Machine-learning estimates, not calculations

Immm Ti3B4(001) on Ibam Ba2ZnSb2(010)
functional: ML-estimated r²SCAN+rVV10
remark: this method failed a lab check: work of separation
work of separation W_sep: 1.1 J/m²

YPt3(100) (Pm-3m)/GaSb(100) (F-43m) junction
functional: ML-estimated r²SCAN+rVV10
remark: this method failed a lab check: work of separation
work of separation W_sep: 2.9 J/m²

P63/mmc Ru(0001) on R-3m Ti5Al2C3(0001)
functional: ML-estimated r²SCAN+rVV10
work of separation W_sep: 5.5 J/m²

Im-3m Ta(110) on Pnma BiF3(101)
functional: ML-estimated r²SCAN+rVV10
remark: this method failed a lab check: work of separation
work of separation W_sep: 2.4 J/m²